Surrogate-model predictions

* P63/mmc TiSe(10-10) on Fm-3m Co2FeAl(110): surrogate r2SCAN+rVV10 work of separation 2.3 J m⁻²
* monoclinic Ni5Ge3(100)/tetragonal HgCdTe2(001) [zincblende (100)] stack: surrogate r2SCAN+rVV10 (remark: this method failed a lab check: work of separation) work of separation 1.6 J m⁻²
* trigonal Ni2In3(01-11)/cubic TiW(111) [bcc (111)] stack: surrogate r2SCAN+rVV10 work of separation 3.2 J m⁻²
* cubic RhSi(111)/hexagonal WSe2(0001) stack: surrogate r2SCAN+rVV10 (remark: this method failed a lab check: work of separation) work of separation 1.1 J m⁻²
* interface between NiAl(110) and TaN-terminated Ta2N(10−11): surrogate r2SCAN+rVV10 (remark: this method has passed no lab check, and failed one on pairs that react) work of separation 2.6 J m⁻²
* hexagonal Mg(10-10)/body-centered tetragonal In(110) stack: surrogate r2SCAN+rVV10 work of separation 1.2 J m⁻²
* Im-3m Ta(110) on I4/mmm Pt2Si(112): surrogate r2SCAN+rVV10 work of separation 4.5 J m⁻²
* orthorhombic SrSn(010)/orthorhombic Co2Si(101) stack: surrogate r2SCAN+rVV10 work of separation 1.8 J m⁻²
* MAX-phase Ti2AlN(0001)/tetragonal Nb3Si(100) stack: surrogate r2SCAN+rVV10 work of separation 4.2 J m⁻²
* cubic TbHg(110)/cubic Nb3Pt(110) stack: surrogate r2SCAN+rVV10 work of separation 3.3 J m⁻²
* Pbcn BiVO4(010) on P63mc GaN(11-20): surrogate r2SCAN+rVV10 work of separation 1.5 J m⁻²
* I4/mmm TaNi2(110) on R-3m Bi2Te3(0001): surrogate r2SCAN+rVV10 (remark: this method failed a lab check: work of separation) work of separation 1.6 J m⁻²
* delafossite PtCoO2(0001)/B2 PrMg(111) stack: surrogate r2SCAN+rVV10 work of separation 5.3 J m⁻²
* rutile RuO2(101)/cubic ScAs(100) stack: surrogate r2SCAN+rVV10 work of separation 1.7 J m⁻²
* rhombohedral RbTbSe2(10-11)/trigonal La2O2Se(01-11) stack: surrogate r2SCAN+rVV10 work of separation 0.6 J m⁻²
* Pm-3m TbHg(111) on Fm-3m NaI(100): surrogate r2SCAN+rVV10 (remark: this method failed a lab check: work of separation) work of separation 0.5 J m⁻²